Machine-learning estimates, not calculations

monoclinic HfO2, nearest-neighbor pair of a rhenium atom occupying a hafnium site and cadmium on the hafnium site
functional: estimated HSE06
remark: shallow levels aren't counted
transition level above valence band (+1/0): 2.39 eV